Machine-learning estimates, not calculations

formula & theory & remark & work of separation [J/m²] \\
\hline
I4/mcm Zr2Si(101) on Pm-3m ThTe(110) & ML-r²SCAN+rVV10 & - & 2.2 \\
CuAlTe2(110) grown on trigonal GeO2(10-11) & ML-r²SCAN+rVV10 & - & 1.13 \\
Nb(111) grown on YIr2(111) & ML-r²SCAN+rVV10 & - & 4.48 \\
Ba(110) on VB(101) (CrB structure) & ML-r²SCAN+rVV10 & this method has passed no lab check, and failed one on pairs that react & 2.1 \\
P6/mmm LaCu2(10-11) on P63/mmc ScTe(10-10) & ML-r²SCAN+rVV10 & - & 0.83 \\
MnIr(101) grown on PbI2(0001) [4H polytype] & ML-r²SCAN+rVV10 & this method failed a lab check: work of separation & 0.62 \\
WC(11-20) grown on Nb3B4(001) & ML-r²SCAN+rVV10 & - & 4.4 \\
MgV2O6(10-1) grown on GaP(110) & ML-r²SCAN+rVV10 & - & 0.36 \\